Estimates for ideal, clean interfaces

## Pt2B(0001) deposited on Sc2C(0001)
surrogate r2SCAN+rVV10 results
work of separation: 4.43 J m⁻²

## TmIn3(110) deposited on Ta2AlC(0001)
surrogate r2SCAN+rVV10 results
work of separation: 3.16 J m⁻²